Approximate values: calculated results with some random noise added.

The approximate r²SCAN result for the three-dimensional migration energy of S diffusing interstitially in SrTiO$_{3}$ (I4/mcm, tetragonal, net charge 0) is 0.98 eV.
For S diffusing interstitially in BeO (P6$_{3}$mc, wurtzite, doubly positive), the diffusion barrier in the (0 0 1) plane (upper limit) at the approximate r²SCAN level of theory is about 1.11 eV.
Next is P_Si at the a-Ti$_{0.50}$(Si,Ge)0.50/Si$_{0.5}$Ge$_{0.5}$ contact (sample 4, plane 4, site 2, neighbours: 3 Ge, 1 Si), where approximate r2SCAN (VASP, relaxed) puts the segregation energy relative to the bulk at -0.2 eV.
The approximate HSE number for the binding energy E$_{b}$ (positive means attraction) for ($\mathrm{Ga_{Al}}$–$\mathrm{Mg_{Al}}$)$^{-3}$ formed from $\mathrm{Ga_{Al}}^{-2}$ + $\mathrm{Mg_{Al}}^{-1}$ of a $\mathrm{Ga_{Al}}$-$\mathrm{Mg_{Al}}$ pair in alpha-Al$_{2}$O$_{3}$ (remark: some electrons of Ga_Al–Mg_Al(-3) may be the host's own; some electrons of Ga_Al(-2) may be the host's own) is about -0.19 eV.
If approximate HSE is used for a $\mathrm{As_{Si}}$-$\mathrm{V_{O}}$ pair in alpha-quartz SiO$_{2}$ (P3$_{2}$21), the resulting binding energy E$_{b}$ (positive means attraction) for neutral pair from neutral constituents is 2.20 eV.
Q: What is the approximate HSE06+SOC change in n-type Schottky barrier height for Al replacing Si in atomic plane 1 of the interface between amorphous Ti$_{0.50}$Si$_{0.50}$ and Si (site 5, coordinated to 2 Ti and 3 Si, wide sample 9)? A: 0.2 eV.
The approximate HSE binding energy E$_{b}$ (positive means attraction) for Fermi energy at the conduction band edge for a $\mathrm{Ti_{Hf}}$-$\mathrm{Li_{i}}$ pair in baddeleyite-type HfO$_{2}$ (remark: some electrons of Li_i(-1) may be the host's own) is 0.62 eV.
The approximate r²SCAN prediction for the valence band offset of AlAs with respect to GaAs of the AlAs/GaAs(001) interface is about -0.48 eV.
Note that the approximate HSE binding energy E$_{b}$ (positive means attraction) for neutral pair from neutral constituents for F on O's site next to N on O's site in bixbyite In2O3 (Ia-3) is 1.46 eV.
